Estimates, from a fitted model

Columns: ML-estimated lattice constant [Å]; ML-estimated thermal conductivity [W/mK]
Co2Ti0.45V0.55Sn (Fm-3m), 6.031 11.8
Al4 C4 Ge1 (P6_3mc), 3.290 12.1
NaSn1.88V0.12F5 (P42/nbc), 10.43 0.97
Fe1 H8 Ni2 Sr1 (P-3m1), 5.373 3.58
H6 K1 N3 Na2 (P4_2/m), 6.142 2.20
Cu2P7Ru10.8Rh1.2 (P-6), 7.77 5.9
SrSn20Cr2 (Fd-3m), 11.38 8.6
Ag2Se0.08S0.92 (Fm-3m), 8.73 0.285
Br9 Cs3 In2 (P-3m1), 8.99 0.440
yttrium sesquitelluride (R-3c), 8.52 1.94
Li1.6Na0.4CeP2 (P-3m1), 4.487 3.04
Ag3 Li10 (P-43m), 5.936 75
CuAs1.71Sn0.29Se4 (Fd-3m), 10.91 0.80
C2 Ir1 Sc6 (P-62m), 8.19 4.24
O7 Os2 Tb2 (Fd-3m), 10.98 3.82
Li8 Se6 Zr1 (R-3), 7.94 1.75
Be12 In1 (I4/mmm), 8.16 64
Dy2Ni0.87Si2.065Ge0.885 (P6/mmm), 4.709 14.3
Ba0.81Ca0.19Ge3P (I4_1md), 9.86 4.39
Ba0.1Ca0.9Se (Fm-3m), 6.059 4.85
Ag5 As8 (I-43m), 9.82 0.76
Ho3BO6 (R-3), 8.82 3.62
Nb2N0.2As0.8C (P63/mmc), 3.254 26.6
O2 Y1 Zn1 (R-3m), 3.628 5.3